Surrogate-model predictions

## cubic Co(110) on W(110) [Pm3̄n]
estimated r2SCAN+rVV10 results
interfacial work of separation: 5 J m⁻²

## orthorhombic Al₂TiO₅(010) on cubic ZnAl₂S₄(110)
estimated r2SCAN+rVV10 results
interfacial work of separation: 0.8 J m⁻²

## tetragonal Cr₅B₃(112) on hexagonal Nd(0001)
estimated r2SCAN+rVV10 results
interfacial work of separation: 3.6 J m⁻²

## P21/m Ta2Se3(10-1) on P-3m1 SiTe2(10-10)
estimated r2SCAN+rVV10 results
interfacial work of separation: 0.2 J m⁻²

## cubic TmTl(111) on cubic Ir(100)
estimated r2SCAN+rVV10 results
interfacial work of separation: 4.1 J m⁻²

## triclinic HfZrO₄(001) [baddeleyite (001)] on cubic Sc₄C₃(100)
estimated r2SCAN+rVV10 results
interfacial work of separation: 2.3 J m⁻²

## cubic Ac(111) on orthorhombic CaH₂(001)
estimated r2SCAN+rVV10 results
remark: this method failed a lab check: work of separation
interfacial work of separation: 1 J m⁻²

## Im-3m Mo(110) on Pa-3 PdAs2(110)
estimated r2SCAN+rVV10 results
interfacial work of separation: 3.4 J m⁻²

## orthorhombic YBO₃(100) on cubic ThNiSn(110)
estimated r2SCAN+rVV10 results
interfacial work of separation: 2 J m⁻²

## P4/nmm SnO(001) on P-3m1 HfSe2(0001)
estimated r2SCAN+rVV10 results
interfacial work of separation: 0.3 J m⁻²

## cubic TaC(100) on hexagonal Zr₅Si₃(101̄0)
estimated r2SCAN+rVV10 results
interfacial work of separation: 3.2 J m⁻²

## tetragonal MnPt(110) on orthorhombic Ta₃N₅(001)
estimated r2SCAN+rVV10 results
remark: this method failed a lab check: work of separation
interfacial work of separation: 2.4 J m⁻²

## trigonal Co₂AlSi₂(0001) on cubic Ge(111)
estimated r2SCAN+rVV10 results
remark: this method failed a lab check: work of separation
interfacial work of separation: 2.2 J m⁻²

## tetragonal WB(112) on cubic YSe(100)
estimated r2SCAN+rVV10 results
interfacial work of separation: 2.1 J m⁻²

## hexagonal Ho(0001) on tetragonal V₃B₂(110)
estimated r2SCAN+rVV10 results
interfacial work of separation: 4.1 J m⁻²

## tetragonal ZrSiS(001) on tetragonal VNi₃(001)
estimated r2SCAN+rVV10 results
interfacial work of separation: 2.5 J m⁻²